Estimates, from a fitted model

Sr₂Sb₀.₈₈Rh₀.₁₂O₄ has an ML-estimated band gap of 0.24 eV at room temperature.

Yes — the room-temperature ML-estimated thermal conductivity of YBS₃ is 1.68 W/mK.